Compound & Symmetry & Functional & Remark & Result \\
\hline
Ac3Cu4Si4 & Pmn21 & ML-DFT (r2SCAN) & - & K0 82 GPa \\
Ta2Ru5B2P & P4/mbm, no. 127 & ML-DFT (r2SCAN) & - & formation energy from the elements -0.61 eV per atom \\
MgCo2F6 & R3, no. 146 & ML-r2SCAN+U & - & formation energy from the elements -2.80 eV per atom \\
Ag3Hg2Sb6As11P8 & P1, no. 1 & ML-DFT (r2SCAN) & - & high-frequency dielectric constant ε∞ (r2SCAN) 16.0 \\
amorphous B47Sr32Ti21 oxide & - & ML-DFT (r2SCAN) & a learned potential made the glass & low-frequency dielectric constant 10.3 \\
non-crystalline Mg–Ge–Se–S (23 at.% Mg, 43 at.% Ge, 25 at.% Se and 9 at.% S) & - & ML-DFT (r2SCAN) & a learned potential made the glass & low-frequency dielectric constant 17.4 \\
Cu4Al6O12S & I-43m, no. 217 & ML-hybrid DFT (HSE06) & - & high-frequency dielectric constant ε∞ 3.03 \\
CoBe3O & Pmmm, no. 47 & ML-DFT (r2SCAN) & - & K0 164 GPa \\